# Learned estimates of DFT results for materials that may not exist (not simulated directly)

| compound | symmetry | method | remark | result |
|---|---|---|---|---|
| amorphous Al66Ta20Si14 oxide | - | an ML model of a learned potential | - | specific mass 4.03 g/cm3 |
| tetragonal ThGeS(0 0 1) surface | P4/nmm | ML-r2SCAN+rVV10 | - | vacuum work function 3.86 eV |
| MgLa on amorphous HfO2 | - | ML-r2SCAN | a learned potential made the glass | ideal work of separation with unrelaxed surfaces 2.63 J/m2 |
| hexagonal Nd3VGaS7 | P6_3 | ML-r2SCAN | - | valence-band hole effective mass 3.6 m_0 |